Estimated by a model fitted to DFT

fluorite CaF2, Ge_int [-2] / surrogate r2SCAN / migration barrier 1.06 eV
4H-SiC [P63mc], V_C-F_i complex / ML-HSE06 (remark: shallow levels aren't counted) / ε(+2/+1) referenced to the valence band edge 0.5 eV
monoclinic gallia, Te incorporated on the O sublattice adjacent to vanadium in an interstitial position / ML-estimated HSE06 / Eb ((Te_O-vanadiumᵢ)•••••• from Te_O••• + vanadiumᵢ•••, positive if bound) -1.49 eV
diamond, Cl on C's site next to N on C's site / ML-predicted HSE06 (remark: shallow levels aren't counted) / (0/-1) level measured from the valence band maximum 4.46 eV